Machine-learning estimates for materials that may not exist (not calculations).

PdAlNbMg3O5 (P1)
functional: ML-r2SCAN
ε2^inter(1 eV): 5.07

Ir3Co (P4/mmm)
functional: ML-r2SCAN
ε2^inter(1 eV): 74